Estimates, from a fitted model

For each compound: ML-estimated elastic modulus [GPa]; ML-estimated volume per atom [Å³/atom]; ML-estimated energy of formation [eV/atom]; ML-estimated Debye θ [K]
Ni$_{3.04}$Al$_{0.8624}$In$_{0.0176}$Ta$_{0.08}$, 215, 11.49, -0.39, 456
Zr$_{1.67}$Ni$_2$Sn$_{1.33}$, 181, 16.93, -0.64, 353
ErPt, 115, 20.9, -1.20, 210
Al$_5$OsPd$_4$, 188, 14.20, -0.79, 354
Ba0.42Ni4Sb9.51Sn2.49, 105, 23.2, -0.25, 253
Fe$_{0.64}$Ni$_{0.36}$, 142, 11.95, -0.02, 371
HoAlGe, 134, 20.0, -0.69, 345
C$_9$NP$_8$Sc$_2$, 48.4, 19.06, 0.19, 350
CrCoCu, 208, 11.72, 0.09, 441
V7Fe, 153, 13.37, -0.08, 442
POs, 307, 13.68, -0.40, 376
Ba$_3$Zr$_2$Te$_7$, 49.7, 35.3, -1.52, 178
Hf$_{0.95}$Ti$_{0.05}$ZrWC$_3$, 446, 11.76, -0.77, 582
Ta4MgC3, 337, 12.74, -0.64, 445
C2Nd2O7 [P41], 108, 12.25, -2.77, 407
ZnCo, 161, 12.38, -0.11, 401
Si$_4$InMn$_3$, 195, 13.85, -0.21, 489
Fe2SiO5 [C2/c], 199, 10.62, -2.20, 602
TaSi$_2$H, 257, 12.29, -0.29, 477
orthorhombic NaCa$_2$AlGe$_2$ [Pnma], 67, 24.2, -0.55, 318
ZnI, 24.1, 32.8, -0.62, 140
Hf0.3Zr0.7N, 387, 11.88, -1.95, 508
ZrTi$_4$Si$_4$N, 289, 14.28, -1.05, 627
Ti$_2$SnB, 188, 15.38, -0.66, 447
PbC$_8$Rh$_{14}$Ti$_6$, 240, 12.32, -0.46, 398
Sc$_5$S$_6$, 135, 18.73, -2.21, 478
NbIr$_{0.931}$Rh$_{0.049}$, 303, 15.65, -0.52, 341
monoclinic NaGdH$_2$As$_2$CO$_7$ [P2$_1$/c], 59, 12.69, -1.83, 333
Ni$_{0.62}$Mg$_{0.38}$, 138, 13.63, -0.19, 406
Lu$_2$DyTaO$_7$, 216, 12.92, -3.68, 413
GaOs, 257, 13.88, -0.13, 338
Zr$_7$Fe$_6$, 125, 16.84, -0.21, 322